Machine-learning estimates, not calculations

At the ML-estimated HSE06 level, Ge replacing a Si atom next to an extra, interstitial Be atom in α-quartz SiO2 (space group P3221) (remark: shallow levels aren't counted) shows an energy of the +1/0 transition above the valence band top of 4.68 eV. According to ML-predicted HSE06, the 1NN complex of Cl at a site normally held by O with an interstitial O atom in alpha-Al2O3 (space group R-3c) (remark: shallow levels aren't counted) has a +1/-1 ionization level above the VBM of 3.68 eV. According to ML-HSE06, F at an interstitial site in the first coordination shell of Sn at a site normally held by Ga in wurtzite GaN (remark: shallow levels aren't counted) has a position of the +2/0 level above the VBM of 0.12 eV. According to surrogate HSE06, the first-neighbour pair formed by the F interstitial and Ca at a site normally held by Hf in polar orthorhombic HfO2 (remark: shallow levels aren't counted) has a thermodynamic -1/-3 level above the valence band of 1.86 eV. At the ML-HSE06 level, an empty Zn lattice site as a nearest neighbour of an extra O atom between lattice sites in zinc-blende ZnS (space group F-43m) (remark: shallow levels aren't counted) shows a transition level for 0/-1 relative to the VBM of 1.2 eV. According to ML-predicted HSE06, the Li interstitial immediately neighbouring Ge at a site normally held by Si in beta-Si3N4 (remark: shallow levels aren't counted) has a transition level for +1/-1 relative to the VBM of 3.79 eV. At the ML-HSE06 level, the Fe_Ga-Mn_Ga complex in β-Ga2O3 (remark: shallow levels aren't counted) shows a +1/0 level, VBM-referenced of 1.73 eV. At the ML-HSE06 level, a complex of substitutional Na on the Zn sublattice and a F_i interstitial in wurtzite ZnO (space group P63mc) (remark: shallow levels aren't counted) shows a position of the 0/-1 level above the VBM of 0.68 eV. At the ML-HSE06 level, the nearest-neighbour pair of an empty Si lattice site and Ca occupying one Si site in sinoite (Si2N2O) (remark: shallow levels aren't counted) shows a +1/0 level, VBM-referenced of 0.94 eV. According to ML-HSE06, a single As atom replacing O and a single La atom replacing Zr side by side in HfZrO4 (space group Pc) (an ordered alloy) (remark: shallow levels aren't counted) has a location of ε(0/-2) above the valence band edge of 2.83 eV. At the estimated hybrid DFT (HSE06) level, a defect pair of vanadium substituting for Si and interstitial Ni in 4H-SiC (remark: shallow levels aren't counted) shows a (2+/1+) CTL above the VBM of 0.31 eV. According to ML-estimated HSE06, the 1NN complex of a single W atom replacing Ga with Li substituting for Ga in zinc-blende GaP (remark: shallow levels aren't counted) has a 0/-1 thermodynamic level (from VBM) of 1.22 eV.